Machine-learning estimates for materials that may not exist:

[ML-RPBE] orthorhombic LaIrGe2(110) slab in #63: energy of carbon adsorption with the revised Perdew–Burke–Ernzerhof (RPBE) functional = 2.7 eV